Surrogate-model predictions

LuMg (110)/TaO₂ (100) interface
functional: surrogate r2SCAN+rVV10
work of separation: 2.14 J/m²

Au (110)/Zr₅Al₃C (101̄0) interface
functional: surrogate r2SCAN+rVV10
work of separation: 3.69 J/m²

LaGaO₃ (110)/La₄Ti₃O₁₂ (0001) interface
functional: surrogate r2SCAN+rVV10
work of separation: 1.49 J/m²

ThIr₅ (101̄0)/CuGaSe₂ (110) interface
functional: surrogate r2SCAN+rVV10
remark: this method failed a lab check: work of separation
work of separation: 2.44 J/m²

TiGe₂ (010)/MgCu₂ (111) interface
functional: surrogate r2SCAN+rVV10
work of separation: 2.9 J/m²

V₃B₂ (201)/HgF₂ (100) interface
functional: surrogate r2SCAN+rVV10
remark: this method failed a lab check: work of separation
work of separation: 4.1 J/m²

Fm-3m BaF2(111) on R-3 MgPSe3(0001)
functional: surrogate r2SCAN+rVV10
work of separation: 0.24 J/m²

Pd₄S (110)/BaNiO₃ (101̄0) interface
functional: surrogate r2SCAN+rVV10
remark: this method failed a lab check: work of separation
work of separation: 1.28 J/m²